# A fitted model's guesses for possibly hypothetical materials

We ran ML-r²SCAN+rVV10 on Zn(0001) on YSi(010) (CrB structure) (remark: this method failed a lab check) and found that its work of separation is 1.82 J/m^2.
We ran ML-r²SCAN+rVV10 on Ru(0001) on NaTaO3(010) (orthorhombic perovskite structure) (remark: this method failed a lab check) and found that its work of separation is 0.74 J/m^2.